Machine-learning estimates, not calculations

With estimated HSE06, we obtain for a complex of C on the O site and a N atom occupying an O site in rock-salt MgO a binding energy of the neutral pair of 1.82 eV.
With surrogate HSE06, we obtain for interstitial Be adjacent to N at a site normally held by S in bulk 2H-WS2 a binding energy of the pair in charge state +1 of 2.4 eV.
With estimated HSE06, we obtain for the nearest-neighbour pair of an extra F atom between lattice sites and a single S atom replacing Si in 4H-SiC a binding energy (Fermi level at mid-gap) of 1.44 eV.
Calculations on O replacing a Ge atom paired with a S_Ge substitution in germanium with estimated HSE06 yield a reaction energy gain for O_Ge(+1) + S_Ge(+1) → O_Ge–S_Ge(+2) of 2.27 eV.